Estimated by a model fitted to DFT

formula & method & remark & result \\
\hline
Ir(111) bonded to rock salt-structured TaN(110) & estimated r2SCAN+rVV10 & this method has passed no lab check, and failed one on pairs that react & work of interfacial separation per unit area 4.54 J/m² \\
MgAg(111) (Pm$\bar{3}$m) deposited on Th(111) (Fm$\bar{3}$m) & estimated r2SCAN+rVV10 & - & interface separation energy 2.11 J/m² \\